Machine-learning estimates for known or invented materials

crystal  theory  remark  Schottky barrier Φ_n [eV]
TiW(111) (Fd-3m) [bcc (111)]/tantalum pentoxide (100) (C2/c) contact  ML-r2SCAN+rVV10 with HSE06 band edges  this method failed a lab check  0.5
silver(100) (Fm-3m)/Ga2AsP(100) (P-4m2) [zincblende (110)] contact, fit 2  ML-r2SCAN+rVV10 with HSE06 band edges  this method failed a lab check  1.2